Surrogate-model predictions for materials that may not exist (not calculations)

[ML-r²SCAN] rhombohedral Sr₃Fe₂O₆(0001) (R-3c, No. 167): IP = 3.71 eV
[ML-r2SCAN+rVV10] tetragonal Sb₂SiS₆(120) (P-4, No. 81): IP = 5.90 eV
[ML-r²SCAN] orthorhombic Sr₂PuO₄(001) (Pnma, No. 62): IP = 3.56 eV
[ML-r2SCAN+U] monoclinic LaMnBO₅(001) (C2/m, No. 12): IP = 5.79 eV
[ML-r²SCAN] triclinic potassium dimolybdate(010) (P-1, No. 2): IP = 6.55 eV
[ML-r²SCAN] CsRb3Mo2O8 (P63mc), (10-10) surface: IP = 5.47 eV
[ML-r²SCAN] trigonal Ga₄As₂Se₃(0001) (P-3m1, No. 164): IP = 5.62 eV
[ML-r²SCAN] Cs3VSe4 (I-43m), (110) surface: IP = 4.09 eV
[ML-r2SCAN+rVV10] tetragonal selenium dioxide(101) (I-42d, No. 122): IP = 7.47 eV
[ML-r²SCAN] rhombohedral Ca₄MgO₅(01-12) (R-3m, No. 166): IP = 4.19 eV
[ML-r2SCAN+rVV10] TaO(NO3) (Cmcm), (001) surface: IP = 7.58 eV
[ML-r²SCAN] In6C2O7 (P-3), (0001) surface: IP = 4.49 eV
[ML-r2SCAN+rVV10] NaAcTe2 (R-3m), (0001) surface: IP = 4.13 eV
[ML-r2SCAN+U+rVV10] triclinic scandium chromate(10-2) (P-1, No. 2): IP = 8.25 eV
[ML-r²SCAN] Ca2Hf5N8 (C2/m), (20-1) surface: IP = 4.08 eV
[ML-r2SCAN+U+rVV10] SnMg3Cl8 (I23), (210) surface: IP = 6.99 eV
[ML-r2SCAN+rVV10] monoclinic Mg₂HgSe₃(010) (Cc, No. 9): IP = 6.31 eV
[ML-r²SCAN] orthorhombic BaCuAlS₃(130) (Cmcm, No. 63): IP = 3.98 eV
[ML-r²SCAN] orthorhombic Ba₃Ti₂O₇(010) (Fmm2, No. 42): IP = 3.23 eV
[ML-r²SCAN] SrCuV2O7 (Pnma), (100) surface: IP = 6.57 eV
[ML-r2SCAN+rVV10] monoclinic Ba₂Ca₂Bi₃(001) (C2/m, No. 12): IP = 3.06 eV
[ML-r2SCAN+rVV10] CaAg2SnS4 (I-42m), (103) surface: IP = 5.61 eV
[ML-r2SCAN+rVV10] monoclinic Au₂Ta₄O₁₁(010) (Cc, No. 9): IP = 6.54 eV
[ML-r²SCAN] BaB2Se4 (I4/m), (310) surface: IP = 5.40 eV
[ML-r2SCAN+U] triclinic SrMgTa(PO₄)₂(01-1) (P-1, No. 2): IP = 4.14 eV
[ML-r2SCAN+rVV10] orthorhombic BaCd₂S₃(010) (Pca2₁, No. 29): IP = 5.88 eV
[ML-r²SCAN] ZnGeO2 (Pmc21), (110) surface: IP = 5.75 eV
[ML-r2SCAN+rVV10] Na2AgSb (Cmcm), (100) surface: IP = 2.91 eV
[ML-r2SCAN+rVV10] C11H9N3O4 (P21/m), (100) surface: IP = 5.52 eV
[ML-r2SCAN+rVV10] monoclinic NaTiS₆(010) (Cc, No. 9): IP = 5.17 eV
[ML-r2SCAN+rVV10] LiHg2GaSe4 (I-42m), (102) surface: IP = 5.89 eV
[ML-r²SCAN] monoclinic Na₃Sr(CO₃)(PO₄) (P2₁, No. 4), (001) surface plane: IP = 5.01 eV